Surrogate-model predictions for materials that may not exist (not simulated directly).

With ML-r2SCAN, we obtain for TaIrSn [F-43m] (at 300 K) a median phonon group velocity (heat-carrying modes) of 2.29 km/s.